# Surrogate-model predictions (not simulated directly)

We ran ML-DFT (r2SCAN) on the PtGe2/N-terminated diamond(110) interface and found that its interface energy E_int is 5.07 J m-2.

When LaGdInH2Cl5 [Immm] is calculated with ML-HSE06 with spin-orbit coupling where it matters, the electron effective mass m* is 11.4 m₀.

We ran ML-hybrid DFT (HSE06) on the thallium mercury tin sulfide Tl2HgSnS4 [I-42m] and found that its estimated E_gap is 1.45 eV.

We ran ML-DFT (r2SCAN) on the RuO2/CdTe(001) interface and found that its interface energy E_int is -0.07 J m-2.

When the manganese gallium sulfide Mn9Ga8S20 [P3m1] is calculated with ML-hybrid DFT (HSE06), the heat of formation is -0.94 eV atom⁻¹.

We ran ML-DFT (r2SCAN) on the (210) face of barium thallium phosphide BaTl2P2 [P21/m] and found that its surface energy γ is 0.37 J m-2.

When Fe(110) on Cu2O(110) is calculated with ML-r2SCAN+rVV10 with HSE06 band edges (remark: this method failed a lab check), the Schottky barrier to the conduction band is 0.87 eV.

We ran ML-r2SCAN+rVV10 with HSE06 band edges on La2O2Se(01-11) on Mg4Ta2O9(0001) and found that its valence band discontinuity ΔE_v (positive if higher in La2O2Se) is 2.17 eV.